These calculated values have been blurred a little, so none is exact

approximate DFT-r2SCAN predicts that C migration by the interstitial mechanism in Sc2O3 in Ia-3 (bixbyite, charge -2) has a 3D migration energy barrier Em of 2.24 eV.
approximate DFT-r2SCAN predicts that Ni migration by the interstitial mechanism in GeO2 in P3121 (α-quartz, charge +1, unpaired electrons: 1) has a ΔEm ([0 0 1] direction) of 0.4 eV.
approximate DFT-HSE06 gives As(i) diffusion in GaN in P6_3mc (wurtzite, -1 charge state) (remark: In r2SCAN a form with the displaced host atom further from the guest, or the host further rearranged, lies up to 0.3 eV below the lowest compact form) a migration barrier within the (0 0 1) plane of 2.31 eV.
approximate DFT-r2SCAN predicts that Mn(i) diffusion in HfO2 in P2_1/c (monoclinic, +3 charge state, unpaired electrons: 4) has a migration barrier within the (1 0 0) plane of 3.03 eV.